Surrogate-model predictions for materials that may not exist.

amorphous Si53Al28Y14Ti5 oxynitride with 11% N; ML-DFT-r2SCAN (remark: a learned potential made the glass); estimated band gap E_g including band-tail states 3.01 eV
Te-Ga-S glass (13 at.% Ga and 9 at.% S, balance Te); ML-DFT-HSE06 (remark: a learned potential made the glass); estimated gap without tail states 1.22 eV